# Learned estimates of DFT results for possibly hypothetical materials (not calculations)

ML-r²SCAN predicts that double perovskite La2MgIrO6 (remark: without LO-TO splitting) has an ω_max(Γ) of 680 cm⁻¹.
an ML model of a dielectric-dependent hybrid+SOC gives the β-Ga2O3–β-(Al0.75Ga0.25)2O3 heterointerface on β-Ga2O3(010) (remark: this method failed a lab check) a CBM of β-Al1.5Ga0.5O3 relative to β-Ga2O3 of 1.5 eV.
ML-r2SCAN+rVV10 with HSE06 band edges predicts that the Pd(110)–single-layer BiOCl interface (remark: this method failed a lab check) has an electron Schottky barrier of 0.0 eV.
ML-r2SCAN+rVV10 predicts that the ordered ZnTe0.25S0.75 (110) surface in Pmn2_1, orthorhombic has an IP of 6.1 eV.
ML-r2SCAN+rVV10 with HSE06 band edges gives I4/mcm TiSb2(112) on I-42d MgSiAs2(001) (remark: this method failed a lab check) an electron Schottky barrier of 1.0 eV.
an ML model of a dielectric-dependent hybrid+SOC gives the BaTi0.5Ge0.5O3–CaHf0.5Sn0.5O3 heterointerface on SrSnO3(001) (remark: this method failed a lab check) a CBM of CaHf0.5Sn0.5O3 relative to BaTi0.5Ge0.5O3 of 1.9 eV.
ML-HSE gives Rh6Sb5Ge in Cmmm, orthorhombic a predicted energy band gap of 0.0 eV.
ML-r2SCAN+rVV10 gives a neutral Se-site vacancy (V_Se) in ordered MgTe0.75Se0.25 in I-42m, tetragonal (under selenium-rich conditions) a defect formation energy of 4.6 eV.
ML-r2SCAN+D3 predicts that Si14Te50Se36 glass (at.%) (remark: a learned potential made the glass) has a predicted bandgap without tail states of 1.2 eV.
ML-HSE predicts that Tl5Ta2S4Cl9 in Immm, orthorhombic has a clamped-ion dielectric permittivity ε(∞) of 4.4.
ML-r2SCAN+rVV10 with HSE06 band edges gives Co(0001) on LaGaO3(010) (orthorhombic perovskite structure) an electron Schottky barrier of 2.7 eV.
ML-r²SCAN predicts that NiGe(PO4)2 in P-1 (at 300 K) has a monoisotopic lattice thermal conductivity of 7 W/mK.